Machine-learning estimates, not calculations

β-TeO3(11-20)/trigonal HfS2(0001) stack by estimated r2SCAN+rVV10 => ideal work of separation (W_sep) 0.89 J m-2
Pm-3m MgAg(100) on Fm-3m GeTe(100) by estimated r2SCAN+rVV10 (remark: this method failed a lab check: work of separation) => ideal work of separation (W_sep) 1.12 J m-2